At the ML-DFT-HSE06 level, GaAl4As5 (P3m1) shows an estimated E_gap of 2.0 eV.
At the ML-DFT-HSE06 level, C5H5I2S (Pca2_1, orthorhombic) shows an estimated E_gap of 3.0 eV.
According to ML-DFT-HSE06, Cu2MnTi3Te8 (R-3m, rhombohedral) has an estimated E_gap of 0.0 eV.
At the ML-DFT-HSE06 level, Zn2S (Pa-3) shows an estimated E_gap of 0.3 eV.
According to ML-DFT-HSE06, Ga6WN6F6 (R-3, rhombohedral) has an estimated E_gap of 3.1 eV.
According to ML-DFT-HSE06, MgSb2F12 (P-1) has an estimated E_gap of 7.1 eV.
According to ML-HSE06+D3, HgZnTe2 (P3221) has an estimated E_gap of 1.4 eV.
At the ML-G0W0 with spin-orbit coupling level, MgCdZn2O4 (Pm, monoclinic) shows an estimated E_gap of 2.7 eV.
According to ML-DFT-HSE06, K13RbNa2Te4Se4 (P4mm) has an estimated E_gap of 2.7 eV.
According to ML-HSEsol, AgGaMn2Se6 (Cc, monoclinic) has an estimated E_gap of 0.0 eV.
According to ML-DFT-HSE06, Ba2IrBiN (P4/mmm, tetragonal) has an estimated E_gap of 0.0 eV.
According to ML-DFT-HSE06, Hf6U3NiP12Pd2 (Cmmm, orthorhombic) has an estimated E_gap of 0.0 eV.
At the ML-DFT-HSE06 level, C12H8O2S (P2_1, monoclinic) shows an estimated E_gap of 3.5 eV.
At the ML-DFT-HSE06 level, Pr2Ti2O5S2 (I4/mmm, tetragonal) (remark: 4f levels left out) shows an estimated E_gap of 1.9 eV.
According to ML-DFT-HSE06, AsLa6Se3 (P2_1/m, monoclinic) has an estimated E_gap of 0.0 eV.
At the ML-DFT-HSE06 level, TiGeO4 (I4_1/amd, tetragonal) shows an estimated E_gap of 4.4 eV.
At the ML-DFT-HSE06 level, Ta7InTe4Se8 (P-1, triclinic) shows an estimated E_gap of 0.0 eV.
At the ML-DFT-HSE06 level, Zr2Rh2Ge2N (C2/m, monoclinic) shows an estimated E_gap of 0.0 eV.
At the ML-DFT-HSE06 level, C17H8Se2O3 (C2/c) shows an estimated E_gap of 2.6 eV.
According to ML-DFT-HSE06, La2Zr3N6 (C2/m, monoclinic) has an estimated E_gap of 1.4 eV.
According to ML-HSE06 with spin-orbit coupling, Cu2MgO2 (I4_1/a, tetragonal) has an estimated E_gap of 2.4 eV.
According to ML-DFT-HSE06, Sr2Ge2Te5As4 (Fmm2, orthorhombic) has an estimated E_gap of 0.9 eV.
According to ML-DFT-HSE06, CaRu2MoSe8 (Cmmm, orthorhombic) has an estimated E_gap of 0.0 eV.
At the ML-DFT-HSE06 level, La2CuInS5 (Pnma) shows an estimated E_gap of 1.8 eV.
At the ML-DFT-HSE06 level, Cu4Pd11Pt3 (R-3m, rhombohedral) shows an estimated E_gap of 0.0 eV.
At the ML-DD-r2SCANH with spin-orbit coupling level, Ba3Sr2Hf3Zr2O15 (Pm-3m, cubic) shows an estimated E_gap of 5.9 eV.
At the ML-DFT-HSE06 level, KMnGeBr5 (P-1, triclinic) shows an estimated E_gap of 3.6 eV.
According to ML-DFT-HSE06, SrLaScZrO6 (Pc, monoclinic) has an estimated E_gap of 5.7 eV.
According to ML-DFT-HSE06, Li10B14O25Cl2 (F23, cubic) has an estimated E_gap of 8.3 eV.
According to ML-DFT-HSE06, Au2GeMoO6 (P-4, tetragonal) has an estimated E_gap of 1.4 eV.
According to an ML model of an optimally tuned hybrid with spin-orbit coupling, TiAl3S4 (P6_3/mmc, hexagonal) has an estimated E_gap of 1.0 eV.
At the ML-DFT-HSE06 level, RbCa(NH2)3 (C2/c, monoclinic) shows an estimated E_gap of 3.6 eV.